# Properties predicted by machine learning for possibly hypothetical materials

compound  symmetry  functional  result
barium zirconium borate (BaZr(BO₃)₂)  R-3  ML-r2SCAN, quasi-harmonic to first order  mean linear thermal expansion coefficient at room temperature from r2SCAN 5.0 ppm/°C
Ti₇VC₈  Fm-3m  ML-r²SCAN  average linear thermal expansion coefficient at room temperature 6.5 ppm/°C
Ba₂MgZnO₄  P2/m  ML-r2SCAN, quasi-harmonic to first order  mean linear thermal expansion coefficient at room temperature from r2SCAN 15.9 ppm/°C
Bi₂₅VO₄₀  C2  ML-r2SCAN, quasi-harmonic to first order  mean linear thermal expansion coefficient at room temperature from r2SCAN 12.6 ppm/°C
Co₂AlSi₂  P-3m1  ML-r²SCAN  average linear thermal expansion coefficient at room temperature 8.8 ppm/°C
A15 Nb₃Au  -  ML-r²SCAN  average linear thermal expansion coefficient at room temperature 7.5 ppm/°C
CaCeO₃  Cmcm  ML-r2SCAN, quasi-harmonic to first order  mean linear thermal expansion coefficient at room temperature from r2SCAN 11.3 ppm/°C
bismuth cobaltate (BiCoO₃)  R3c  ML-r²SCAN  average linear thermal expansion coefficient at room temperature 9.0 ppm/°C
Sr3Fe3PaSi2O14  P321  ML-r²SCAN  average linear thermal expansion coefficient at room temperature 6.5 ppm/°C
LiCa2InGe2  Ibam  ML-r2SCAN+rVV10, quasi-harmonic to first order  mean linear thermal expansion coefficient at room temperature from r2SCAN 16.4 ppm/°C
Cr₃Ba  Pm-3n  ML-r2SCAN, quasi-harmonic to first order  mean linear thermal expansion coefficient at room temperature from r2SCAN 17.2 ppm/°C
Be2SiO4  Pnma  ML-r2SCAN, quasi-harmonic to first order  mean linear thermal expansion coefficient at room temperature from r2SCAN 4.4 ppm/°C
Sr₄Ti₄Sb₂Ir₂N₅  P4/mmm  ML-r2SCAN, quasi-harmonic to first order  mean linear thermal expansion coefficient at room temperature from r2SCAN 9.7 ppm/°C
BaNdGa₃O₇  Cmm2  ML-r2SCAN, quasi-harmonic to first order  mean linear thermal expansion coefficient at room temperature from r2SCAN 7.4 ppm/°C
ordered Cd₀.₇₅Mg₀.₂₅Se  I-42m  ML-r2SCAN, quasi-harmonic to first order  mean linear thermal expansion coefficient at room temperature from r2SCAN 4.7 ppm/°C
V4InGeN2  P-6m2  ML-r²SCAN  average linear thermal expansion coefficient at room temperature 9.7 ppm/°C
LaAl₄Si₃  P-3  ML-r2SCAN, quasi-harmonic to first order  mean linear thermal expansion coefficient at room temperature from r2SCAN 12.0 ppm/°C
La₂Ni₂O₅  P4₂/m  ML-r²SCAN  average linear thermal expansion coefficient at room temperature 8.2 ppm/°C
Ti₄Nb₉B₁₂C  Imm2  ML-r²SCAN  average linear thermal expansion coefficient at room temperature 5.2 ppm/°C
LiSm₃As₃Rh₆  P-6m2  ML-r2SCAN, quasi-harmonic to first order  mean linear thermal expansion coefficient at room temperature from r2SCAN 11.5 ppm/°C
Ir₂Si  Pnma  ML-r²SCAN  average linear thermal expansion coefficient at room temperature 7.0 ppm/°C
RbPbIBr2  P4/mbm  ML-r2SCAN+rVV10, quasi-harmonic to first order  mean linear thermal expansion coefficient at room temperature from r2SCAN 26.4 ppm/°C
W₂SeO₃  P-6m2  ML-r2SCAN+rVV10  average linear thermal expansion coefficient at room temperature 5.8 ppm/°C
Zn₂TePb₂WO₁₂  P-1  ML-r²SCAN  average linear thermal expansion coefficient at room temperature 7.5 ppm/°C